Note: every value here is a machine-learned estimate of the named method's result; none was calculated or measured. Some random noise has been added.

We consider interstitial H next to interstitial Na in rhombohedral LaAlO3 (R-3c), for which the ML-estimated DFT-HSE06 binding energy (positive if they attract) (between neutral defects) is 0.66 eV.
If ML-estimated DFT-HSE06 is used for a vacancy of C next to F on C's site in C (Fd-3m), the resulting binding energy for neutral pair from neutral constituents (positive if bound) is 6.1 eV.
The association energy (neutral defects, positive = bound) for Mn on Al's site next to interstitial Cu in theta-Al2O3 (C2/m), according to ML-estimated DFT-HSE06, is 1.5 eV.
For substitutional Bi on the O site next to interstitial Cu in monoclinic HfO2, the pairing energy for neutral defects (positive = bound) expected from ML-estimated DFT-HSE06 is 2.9 eV.
When interstitial S trapped by a complex of one vacancy and one B on adjoining lattice sites in diamond-cubic Ge (Fd-3m) (remark: all defects neutral) is treated with ML-estimated DFT-HSE06, the interstitial trapping energy is 4.10 eV.
The ML-estimated DFT-HSE06 data give the E_b for neutral pair from neutral constituents (positive if bound) for Pd at the Zn position complexed with O at the Te position in zincblende zinc telluride as 0.1 eV.
As for Sn(100) on HfN(001) with Cr at 7.1 atoms per nm² between them (remark: this method has passed no lab check, and failed one on pairs that react), the relaxed work of separation (impurity left on the energetically preferred surface) with ML-estimated r²SCAN+rVV10 comes out at 3.54 J m⁻².
Checked the ML-estimated DFT-r2SCAN segregation energy (minimum dopant energy over interface sites minus its energy within the semiconductor) for Sn substituting for Si at the plane of contact between amorphous Ca₀.₈Ge₀.₂O₁.₂ and SiGe(001) (remark: an idealized interface; a learned potential made the glass) and got about -0.11 eV.
Within the ML-estimated r²SCAN+rVV10 approximation, the work of separation for the Sn(100)/AlF₃(01-12) interface after the addition of 4.2 atoms/nm² of H (remark: this method failed a lab check: a work of adhesion's change between two substrates) takes the value 0.29 J m⁻².
Note that the ML-estimated DFT-r2SCAN segregation energy per dopant atom for S occupying one Si site located at the Si(111)/HfNi₂Si₂ (relaxed from COD 1539240) boundary (remark: an idealized interface) is -2.4 eV.
